Au3In4K (P4/mmm, No. 123); ML-r2SCAN; Fermi-level DOS including spin-orbit effects: 0.367 per eV per atom
HfNbCAs (P63mc); ML-r2SCAN; Fermi-level DOS including spin-orbit effects: 0.155 per eV per atom
IrRh2Zn (Imm2, No. 44); ML-r2SCAN; Fermi-level DOS including spin-orbit effects: 0.65 per eV per atom
SbSn2Tl (P4/mmm, No. 123); ML-r2SCAN+rVV10; Fermi-level DOS including spin-orbit effects: 0.495 per eV per atom
CuP2Sr2 (C2/m, No. 12); ML-r2SCAN; Fermi-level DOS including spin-orbit effects: 0.0312 per eV per atom
F9Ir2Ni (P321, No. 150); ML-r2SCAN+U; Fermi-level DOS including spin-orbit effects: 0.369 per eV per atom
Ga3In3Mg4Sn3Zr8 (F-43m, No. 216); ML-r2SCAN; Fermi-level DOS including spin-orbit effects: 0.375 per eV per atom
Ge2PtSc2 (C2/m, No. 12); ML-r2SCAN; Fermi-level DOS including spin-orbit effects: 0.533 per eV per atom
Pt2Sb3Sn (Pm, No. 6); ML-r2SCAN; Fermi-level DOS including spin-orbit effects: 0.257 per eV per atom
Ce6HfMg6Zn2InPd2 (Cmmm); ML-r2SCAN; Fermi-level DOS including spin-orbit effects: 0.98 per eV per atom
Ga2Sc3SnZn2 (P-42m, No. 111); ML-r2SCAN; Fermi-level DOS including spin-orbit effects: 0.475 per eV per atom
EuPuNiAgF10 (I4/mmm); ML-r2SCAN+U+rVV10; Fermi-level DOS including spin-orbit effects: 0.605 per eV per atom